Surrogate-model predictions

According to ML-predicted r2SCAN+rVV10, the hexagonal Er(0001)/cubic NdCd(111) interface has a work of separation of 2.18 J/m².
At the ML-predicted r2SCAN+rVV10 level, the tetragonal ZnSb₂O₆(100)/tetragonal ZrSiO₄(110) interface shows a work of separation of 1.81 J/m².
At the ML-predicted r2SCAN+rVV10 level, the cubic RuAl(110)/cubic Cs(110) interface shows a work of separation of 1.07 J/m².
According to ML-predicted r2SCAN+rVV10, the hexagonal Ta₂AlC(0001)/hexagonal YSi₂(101̄1) interface has a work of separation of 3.97 J/m².
At the ML-predicted r2SCAN+rVV10 level, the cubic Li(110)/rhombohedral Sr₂NI(0001) interface (remark: this method failed a lab check: work of separation) shows a work of separation of 0.42 J/m².
According to ML-predicted r2SCAN+rVV10, the orthorhombic PtGe₂(110)/monoclinic Ni₃Sn₄(001) interface has a work of separation of 1.67 J/m².
At the ML-predicted r2SCAN+rVV10 level, the tetragonal NbRu(110)/cubic TiN(100) interface shows a work of separation of 3.03 J/m².
At the ML-predicted r2SCAN+rVV10 level, the rhombohedral B₆As(101̄1)/monoclinic HgCdO₂(111̄) interface shows a work of separation of 2.33 J/m².
At the ML-predicted r2SCAN+rVV10 level, the cubic ScPd₃(110)/rhombohedral BaTiO₃(112̄0) interface (remark: this method failed a lab check: work of separation) shows a work of separation of 1.97 J/m².
At the ML-predicted r2SCAN+rVV10 level, VSi₂(0001) (C40 type) covered by Ta(110) (remark: this method has passed no lab check, and failed one on pairs that react) shows a work of separation of 4.97 J/m².
At the ML-predicted r2SCAN+rVV10 level, the hexagonal MnSb(101̄0)/cubic PdAs₂(100) interface shows a work of separation of 1.53 J/m².
According to ML-predicted r2SCAN+rVV10, the tetragonal SnO(001)/orthorhombic SrV₂O₆(001) interface has a work of separation of 0.31 J/m².
At the ML-predicted r2SCAN+rVV10 level, the hexagonal AlTi₄N₃(0001)/cubic VIr₃(111) interface shows a work of separation of 5.8 J/m².
According to ML-predicted r2SCAN+rVV10, the hexagonal Ti₂InN(0001)/cubic Pt(111) interface has a work of separation of 6.2 J/m².
According to ML-predicted r2SCAN+rVV10, the monoclinic NbSe₃(001)/hexagonal PdTe(101̄1) interface has a work of separation of 0.62 J/m².
According to ML-predicted r2SCAN+rVV10, the hexagonal Hf₂S(0001)/cubic ZnTe(111)A interface (remark: this method failed a lab check: work of separation) has a work of separation of 1.99 J/m².